Estimates for ideal, clean interfaces

Crystal, Functional, Remark, Result
AgMg(110) deposited on polar orthorhombic hafnia-structured ZrO₂(100), ML-estimated r²SCAN+rVV10, this method failed a lab check: a work of adhesion's change between two substrates, separation work 1.03 J m-2
orthorhombic PtSi(101)/full-Heusler Co₂FeAl(110), ML-estimated r²SCAN+rVV10, -, ideal work of separation (W_sep) 3.42 J m-2
Fm-3m TbAs(100) on P-3m1 SrMg2Bi2(0001), ML-estimated r²SCAN+rVV10, this method failed a lab check: work of separation, ideal work of separation (W_sep) 0.87 J m-2
Li(110) deposited on C-terminated Ti₃AlC(111), ML-estimated r²SCAN+rVV10, "this method has passed no lab check, and failed one on pairs that react", separation work 2.39 J m-2
rhombohedral NaInSe₂(112̄0)/cubic SrF₂(110), ML-estimated r²SCAN+rVV10, -, ideal work of separation (W_sep) 0.65 J m-2
cubic CoSi(111)/hexagonal Nd(0001), ML-estimated r²SCAN+rVV10, -, ideal work of separation (W_sep) 3.83 J m-2
B2 SmRh(100)/cubic BP(110), ML-estimated r²SCAN+rVV10, this method failed a lab check: work of separation, ideal work of separation (W_sep) 3.19 J m-2
A15 W(110)/tetragonal Mo₂N(001), ML-estimated r²SCAN+rVV10, -, ideal work of separation (W_sep) 4.24 J m-2
I41/a SrZnF4(001) on F-43m GaP(100), ML-estimated r²SCAN+rVV10, -, ideal work of separation (W_sep) 1.08 J m-2
Pm-3n Mo3Ge(100) on Pm-3m K3OI(100), ML-estimated r²SCAN+rVV10, this method failed a lab check: work of separation, ideal work of separation (W_sep) 1.59 J m-2
α-W(110)/monoclinic TaSe₃(001), ML-estimated r²SCAN+rVV10, -, ideal work of separation (W_sep) 2.36 J m-2
P63/mmc Er(0001) on Fm-3m MnO(100), ML-estimated r²SCAN+rVV10, this method failed a lab check: work of separation, ideal work of separation (W_sep) 2.21 J m-2
L12 Ni₃Si(100)/layered hexagonal MgMoN₂(0001), ML-estimated r²SCAN+rVV10, this method failed a lab check: work of separation, ideal work of separation (W_sep) 2.51 J m-2
cubic PtAl(100)/L12 NbRh₃(100), ML-estimated r²SCAN+rVV10, -, ideal work of separation (W_sep) 3.82 J m-2
trigonal ZrTe₂(0001)/rhombohedral La₂GeI₂(0001), ML-estimated r²SCAN+rVV10, this method failed a lab check: work of separation, ideal work of separation (W_sep) 0.2 J m-2
face-centered cubic Pd(100)/rhombohedral CsICl₂(011̄2), ML-estimated r²SCAN+rVV10, this method failed a lab check: work of separation, ideal work of separation (W_sep) 1 J m-2